Estimates, from a fitted model

Columns: ML-estimated characteristic Debye temperature [K]; ML-estimated heat of formation [eV per atom]; ML-estimated shear modulus μ [GPa]; ML-estimated highest optical phonon frequency [cm⁻¹]
Mg<sub>2</sub>P<sub>0.6624</sub>As<sub>0.0576</sub>Ir<sub>5</sub>B<sub>2</sub>: 340 -0.52 107 630
In<sub>8</sub>RhYb<sub>2</sub>: 200 -0.46 31.7 190
Cu4MgSm: 290 -0.22 38.8 270
Fe<sub>0.3</sub>Os<sub>0.7</sub>Sb<sub>3</sub>: 260 -0.11 59 250
NaAg<sub>0.08</sub>Ni<sub>0.92</sub>F<sub>3</sub>: 440 -2.5 33.9 550
MnNbZr: 310 -0.12 48.1 290
Ge15Os3O14 (Cm): 360 -1.2 46.9 630
RbMg2NiF7: 470 -3.3 44.1 590